Estimates for ideal, clean interfaces

* orthorhombic Ta5B6(010)/hexagonal Tc(0001) stack: estimated r2SCAN+rVV10 work of separation 5.91 J/m²
* orthorhombic Ru2Si(001)/B2 ThTe(110) stack: estimated r2SCAN+rVV10 work of separation 3.54 J/m²
* Rh(111)–TaC(001) interface: estimated r2SCAN+rVV10 (remark: this method has passed no lab check, and failed one on pairs that react) work of separation 3.9 J/m²
* hexagonal LaGa2(0001)/chalcopyrite CuInTe2(110) stack: estimated r2SCAN+rVV10 (remark: this method failed a lab check: work of separation) work of separation 1.82 J/m²
* face-centered cubic Pt(111)/trigonal Sb2Te(0001) stack: estimated r2SCAN+rVV10 work of separation 2.15 J/m²
* P212121 KAs(001) on P21/c HfO2(11-1): estimated r2SCAN+rVV10 work of separation 0.5 J/m²
* NaCl-type InTe(110)/tetragonal ZrH2(101) stack: estimated r2SCAN+rVV10 work of separation 1.19 J/m²
* cubic ThO2(110)/rhombohedral Ba2NF(10-14) stack: estimated r2SCAN+rVV10 work of separation 1.33 J/m²
* tetragonal AgGaS2(101)/cubic CdS(110) stack: estimated r2SCAN+rVV10 work of separation 0.8 J/m²
* hexagonal Zr(0001)/zircon-type NbBO4(100) stack: estimated r2SCAN+rVV10 (remark: this method failed a lab check: work of separation) work of separation 3.46 J/m²
* orthorhombic NbB(010)/orthorhombic Cu3AsS4(110) stack: estimated r2SCAN+rVV10 (remark: this method failed a lab check: work of separation) work of separation 3.08 J/m²
* cubic LaRh2(111)/MgCu2-type ScNi2(111) stack: estimated r2SCAN+rVV10 work of separation 3.47 J/m²
* hexagonal NiAs(10-11)/orthorhombic Ta3S2(010) stack: estimated r2SCAN+rVV10 work of separation 0.93 J/m²
* cubic NiAl(110)/orthorhombic SrCaSi(001) stack: estimated r2SCAN+rVV10 (remark: this method failed a lab check: work of separation) work of separation 1.58 J/m²
* calcium ferrite-type SrIn2O4(001)/cubic SiGe(110) stack: estimated r2SCAN+rVV10 work of separation 1.71 J/m²
* hexagonal Ta2GaC(0001)/D019 Ti3Al(20-21) stack: estimated r2SCAN+rVV10 work of separation 4.86 J/m²